Ag2BaGeTe3S (space group P1) by ML-r²SCAN+rVV10 (remark: without LO-TO splitting) -> ω_max(Γ) 349 1/cm
BaNp2Pa2CuSi2S13 (space group Pm) by ML-r2SCAN meta-GGA (remark: without LO-TO splitting) -> ω_max(Γ) 555 1/cm
Ba2AlAsSe5 (space group Pnnm) by ML-r²SCAN+rVV10 (remark: without LO-TO splitting) -> ω_max(Γ) 419 1/cm
Ni2AgF5 (space group Cmcm) by ML-r2SCAN meta-GGA (remark: without LO-TO splitting) -> ω_max(Γ) 494 1/cm
pyromorphite (Pb5P3O12Cl) by ML-r2SCAN meta-GGA (remark: without LO-TO splitting) -> ω_max(Γ) 1085 1/cm
AlMg2AsN4 (space group Pmn2_1) by ML-r2SCAN meta-GGA (remark: without LO-TO splitting) -> ω_max(Γ) 824 1/cm
SrLa2Sb2W8O24 (space group C2) by ML-r²SCAN0 (remark: without LO-TO splitting) -> ω_max(Γ) 892 1/cm
SnGeO3 (space group P2_1/c) by ML-r²SCAN+rVV10 (remark: without LO-TO splitting) -> ω_max(Γ) 849 1/cm
In2TeSe4 (space group I4/m) by ML-r²SCAN+rVV10 (remark: without LO-TO splitting) -> ω_max(Γ) 240 1/cm
MnAgCsBr4 (space group I-4) by ML-r²SCAN+U+rVV10 (remark: without LO-TO splitting) -> ω_max(Γ) 217 1/cm
Sc4AsS3 (space group Pm-3m) by ML-r2SCAN meta-GGA (remark: without LO-TO splitting) -> ω_max(Γ) 315 1/cm
Ti6K2O13 (space group C2/m) by ML-r²SCANh (remark: without LO-TO splitting) -> ω_max(Γ) 929 1/cm
NiCa3Mn2O8 (space group P4mm) by ML-r²SCAN+U (remark: without LO-TO splitting) -> ω_max(Γ) 741 1/cm
NbLi7I3O4 (space group I4/mmm) by ML-r2SCAN meta-GGA (remark: without LO-TO splitting) -> ω_max(Γ) 711 1/cm
Zn2YLiB5As3S7 (space group P-3m1) by ML-r²SCAN+rVV10 (remark: without LO-TO splitting) -> ω_max(Γ) 961 1/cm
AlGaTe3 (space group Cc) by ML-r2SCAN meta-GGA (remark: without LO-TO splitting) -> ω_max(Γ) 337 1/cm
K2CO3 (space group C2/c) by ML-r2SCAN meta-GGA (remark: without LO-TO splitting) -> ω_max(Γ) 1456 1/cm
Cr2HgO4 (space group I4_1/amd) by ML-r²SCAN+U (remark: without LO-TO splitting) -> ω_max(Γ) 667 1/cm
LiNaC2O4 (space group P-1) by ML-PBE0 (remark: without LO-TO splitting) -> ω_max(Γ) 1726 1/cm
ScLaO3 (space group C2) by ML-r2SCAN meta-GGA (remark: without LO-TO splitting) -> ω_max(Γ) 645 1/cm
Be3(AsO4)2·2H2O (space group C2/c) by ML-r2SCAN meta-GGA (remark: without LO-TO splitting) -> ω_max(Γ) 3727 1/cm
VLi3O4 (space group P31m) by ML-r2SCAN meta-GGA (remark: without LO-TO splitting) -> ω_max(Γ) 875 1/cm
CuCoMnCaTe4 (space group P1) by ML-HSE06+D3 (remark: without LO-TO splitting) -> ω_max(Γ) 231 1/cm
VCaF4 (space group I4_1md) by ML-r²SCAN+U (remark: without LO-TO splitting) -> ω_max(Γ) 492 1/cm